orthorhombic YbOF (Pnma), (001)-oriented surface, from the bulk band edges / ML-HSE06 hybrid DFT / ionization energy: 7.68 eV
antarcticite (CaCl2·6H2O), (10-10)-oriented surface, from the bulk band edges / ML-r²SCAN+rVV10 / ionization energy: 7.23 eV
hexagonal Li3As (P6_3/mmc), (10-10)-oriented surface, from the bulk band edges / ML-HSE06 hybrid DFT / ionization energy: 3.27 eV
MgTiN2 (R-3m), (21-34) surface, from the bulk band edges / ML-r2SCAN meta-GGA / ionization energy: 4.23 eV
ZnBeSiO4 (R3c), (01-15) surface, from the bulk band edges / ML-HSE06 hybrid DFT / ionization energy: 8.93 eV
Rb3LaP2S8 (P21), (10-2) surface, from the bulk band edges / ML-HSE06 hybrid DFT / ionization energy: 5.26 eV
Hg2P3Rb (C2/c), (11-1) surface, from the bulk band edges / ML-HSE06 hybrid DFT / ionization energy: 4.24 eV
hexagonal Na3P (P6_3/mmc), (10-10)-oriented surface, from the bulk band edges / ML-HSE06 hybrid DFT / ionization energy: 2.88 eV
monoclinic C14H14I2N4Ga (P2/c), (102)-oriented surface, from the bulk band edges / ML-r²SCAN+rVV10 / ionization energy: 5.53 eV
CsAg (Fm-3m), (210) surface, from the bulk band edges / ML-HSE06 hybrid DFT / ionization energy: 3.28 eV
tetragonal Rb2KTcO4 (I-4), (114)-oriented surface, from the bulk band edges / ML-r2SCAN meta-GGA / ionization energy: 2.56 eV
monoclinic BaF3 (P2_1/m), (10-2)-oriented surface, from the bulk band edges / ML-HSE06 hybrid DFT / ionization energy: 9.15 eV
orthorhombic AuF3 (Pnma), (011)-oriented surface, from the bulk band edges / ML-r2SCAN meta-GGA / ionization energy: 9.22 eV
LiMg2AlSe4 (I-42m), (101) surface, from the bulk band edges / ML-r²SCAN+rVV10 / ionization energy: 6.27 eV
trigonal Cs2ZrPaF11 (P31m), (0001)-oriented surface, from the bulk band edges / ML-r2SCAN meta-GGA / ionization energy: 8.78 eV
rhombohedral Bi2SnSe4 (R-3m), (10-17)-oriented surface, from the bulk band edges / ML-HSE06 hybrid DFT / ionization energy: 5.02 eV
tetragonal SrFe2S4 (I422), (100)-oriented surface, from the bulk band edges / ML-HSE06 hybrid DFT / ionization energy: 6.80 eV
orthorhombic BaZrSeS2 (Pnma), (100)-oriented surface, from the bulk band edges / ML-HSE06 hybrid DFT / ionization energy: 6.34 eV
tetragonal Cu2BeSiSe4 (I-42m), (102)-oriented surface, from the bulk band edges / ML-HSE06 hybrid DFT / ionization energy: 5.63 eV
tetragonal Sr2Ag2NiO2Se2 (I4/mmm), (001)-oriented surface, from the bulk band edges / ML-r2SCAN meta-GGA / ionization energy: 5.41 eV
monoclinic Fr3(HSeO4)(SeO4) (P2_1/m), (001)-oriented surface, from the bulk band edges / ML-HSE06 hybrid DFT / ionization energy: 6.97 eV
orthorhombic BiGa3O6 (Cmc2_1), (150)-oriented surface, from the bulk band edges / ML-r2SCAN meta-GGA / ionization energy: 6.94 eV
Ba2CdAs2 (Cmc21), (110) surface, from the bulk band edges / ML-HSE06 hybrid DFT / ionization energy: 3.24 eV
Ca3Sn2O7 (I4/mmm), (110) surface, from the bulk band edges / ML-HSE06 hybrid DFT / ionization energy: 7.16 eV
rhombohedral Ba3LaLuS6 (R-3c), (11-20)-oriented surface, from the bulk band edges / ML-r²SCAN+rVV10 / ionization energy: 4.20 eV
TlNdSe2 (R-3m), (10-11) surface, from the bulk band edges / ML-r2SCAN meta-GGA (remark: 4f levels left out) / ionization energy: 4.45 eV
tetragonal Rb2TiGeO5 (P4/nmm), (001)-oriented surface, from the bulk band edges / ML-HSE06 hybrid DFT / ionization energy: 3.94 eV
triclinic TbTiTaN4 (P-1), (10-1)-oriented surface, from the bulk band edges / ML-r²SCAN+rVV10 (remark: 4f levels left out) / ionization energy: 4.33 eV
Ba4CuTaO8 (Cmmm), (010) surface, from the bulk band edges / ML-r2SCAN meta-GGA / ionization energy: 3.20 eV
tetragonal YbSiAs2 (I-42d), (110)-oriented surface, from the bulk band edges / ML-r2SCAN meta-GGA / ionization energy: 4.01 eV
orthorhombic Sr9CaZr3Pb3Se19 (Ima2), (211)-oriented surface, from the bulk band edges / ML-r2SCAN meta-GGA / ionization energy: 4.74 eV
hexagonal Ni3SrV2O9 (P6_3/m), (10-10)-oriented surface, from the bulk band edges / ML-r2SCAN meta-GGA / ionization energy: 6.55 eV